Estimated by a model fitted to DFT

| Crystal | Symmetry | Case | Method | Remark | Result |
|---|---|---|---|---|---|
| rutile SnO2 | P42/mnm | Al on Sn's site next to W on Sn's site | estimated HSE06 | shallow levels aren't counted | (0/+) level relative to the valence band maximum 2.69 eV |
| hexagonal lanthanum oxide | P-3m1 | S<sub>i</sub> migration, q = 0 | surrogate HSE06 | - | migration barrier 0.96 eV |
| 2H-WSe2 | P63/mmc | Ta on W's site next to Ti on W's site | estimated HSE06 | shallow levels aren't counted | (3-/2-) level relative to the valence band maximum 1.17 eV |
| baddeleyite (zirconia) | - | Be–H defect pair (Be<sub>Zr</sub>–H<sub>i</sub>) | surrogate HSE06 | shallow levels aren't counted | (-/+) level relative to the valence band maximum 1.19 eV |
| rocksalt magnesium oxide | - | Al–Co defect pair (Al<sub>Mg</sub>–Co<sub>i</sub>) | surrogate HSE06 | - | pair binding energy (energy released on pairing) for Al<sub>Mg</sub><sup>+</sup> + Co<sub>i</sub><sup>+</sup> ⇌ (Al<sub>Mg</sub>–Co<sub>i</sub>)<sup>2+</sup> -0.26 eV |
| diamond cubic Si | Fd-3m | Ag on Si's site next to Ge on Si's site | ML-predicted HSE06 | - | pair binding energy (energy released on pairing) for Fermi level at the valence band maximum 0.14 eV |
| 4H-silicon carbide | P6<sub>3</sub>mc | Ga–In defect pair (Ga<sub>Si</sub>–In<sub>Si</sub>) | ML-HSE06 | - | pair binding energy (energy released on pairing) for Ga<sub>Si</sub><sup>-</sup> + In<sub>Si</sub><sup>0</sup> ⇌ (Ga<sub>Si</sub>–In<sub>Si</sub>)<sup>-</sup> 0.13 eV |
| α-quartz silica | P3<sub>2</sub>21 | Be–vacancy defect pair (Be<sub>Si</sub>–Va<sub>O</sub>) | estimated HSE06 | shallow levels aren't counted | (0/+) level's depth below the conduction band minimum 6.08 eV |
| CaF2 | Fm-3m | Al on Ca's site next to Ti on Ca's site | ML-HSE06 | shallow levels aren't counted | (2+/3+) level relative to the valence band maximum 4.03 eV |
| beta-gallium oxide | C2/m | Y–Fe defect pair (Y<sub>Ga</sub>–Fe<sub>i</sub>) | estimated HSE06 | - | pair binding energy (energy released on pairing) for neutral pair from neutral constituents 0.18 eV |
| tetragonal tin monoxide | P4/nmm | Zr<sub>i</sub> migration, q = +2 | ML-estimated r²SCAN | - | migration barrier 1.11 eV |
| wurtzite aluminum nitride | - | As–Si defect pair (As<sub>N</sub>–Si<sub>Al</sub>) | estimated HSE06 | - | pair binding energy (energy released on pairing) for As<sub>N</sub><sup>0</sup> + Si<sub>Al</sub><sup>+</sup> ⇌ (As<sub>N</sub>–Si<sub>Al</sub>)<sup>+</sup> 0.35 eV |
| h-BN | P63/mmc | Nb on B's site next to interstitial Fe | estimated HSE06 | - | pair binding energy (energy released on pairing) for Nb<sub>B</sub><sup>+</sup> + Fe<sub>i</sub><sup>+</sup> ⇌ (Nb<sub>B</sub>–Fe<sub>i</sub>)<sup>2+</sup> 0.09 eV |
| zinc-blende GaAs | #216 | complex of Br on the As site and a Be interstitial defect | ML-predicted HSE06 | - | pair binding energy (energy released on pairing) for Br<sub>As</sub><sup>2+</sup> + Be<sub>i</sub><sup>2+</sup> ⇌ (Br<sub>As</sub>–Be<sub>i</sub>)<sup>4+</sup> -1.39 eV |
| bixbyite In2O3 | Ia-3 | N on O's site next to interstitial Cu | ML-estimated HSE06 | - | pair binding energy (energy released on pairing) for N<sub>O</sub><sup>0</sup> + Cu<sub>i</sub><sup>2+</sup> ⇌ (N<sub>O</sub>–Cu<sub>i</sub>)<sup>2+</sup> 0.63 eV |
| IGZO | P2/m | Ti–Mn defect pair (Ti<sub>In</sub>–Mn<sub>i</sub>), alloy with ordered site occupancy | ML-estimated HSE06 | - | pair binding energy (energy released on pairing) for Ti<sub>In</sub><sup>+</sup> + Mn<sub>i</sub><sup>2+</sup> ⇌ (Ti<sub>In</sub>–Mn<sub>i</sub>)<sup>3+</sup> -0.6 eV |
| α-Al2O3 | R-3c | P on Al's site next to Ti on Al's site | estimated HSE06 | - | pair binding energy (energy released on pairing) for Fermi level at the valence band maximum -0.6 eV |
| 2H-MoS2 | P63/mmc | Ba on Mo's site next to Sc on Mo's site | ML-estimated HSE06 | shallow levels aren't counted | (2-/-) level relative to the valence band maximum 0.82 eV |
| cubic diamond (carbon) | - | As–Zn defect pair (As<sub>C</sub>–Zn<sub>C</sub>) | ML-estimated HSE06 | - | pair binding energy (energy released on pairing) for As<sub>C</sub><sup>+</sup> + Zn<sub>C</sub><sup>-</sup> ⇌ (As<sub>C</sub>–Zn<sub>C</sub>)<sup>0</sup> 1.75 eV |
| bcc niobium | Im-3m | He<sub>i</sub> migration | ML-estimated r²SCAN | - | migration barrier 0.12 eV |
| zincblende indium phosphide | F-43m | Si–F defect pair (Si<sub>In</sub>–F<sub>i</sub>) | surrogate HSE06 | shallow levels aren't counted | (0/2+) level relative to the valence band maximum 0.08 eV |
| diamond-cubic germanium | Fd-3m | defect pair of a substitutional As atom and a vanadium interstitial | ML-HSE06 | - | pair binding energy (energy released on pairing) for As<sub>Ge</sub><sup>+</sup> + vanadium<sub>i</sub><sup>+</sup> ⇌ (As<sub>Ge</sub>–vanadium<sub>i</sub>)<sup>2+</sup> -0.13 eV |
| CdTe | F-43m | C migration by the vacancy mechanism, zinc-blende, on Te's site, paired with a vacancy of Te, charge +2 | estimated r²SCAN | - | migration barrier 1.32 eV |
| monoclinic HfO2 | P21/c | P on O's site next to interstitial Cu | ML-HSE06 | - | pair binding energy (energy released on pairing) for Fermi level at the host's own trapped hole's level -3.37 eV |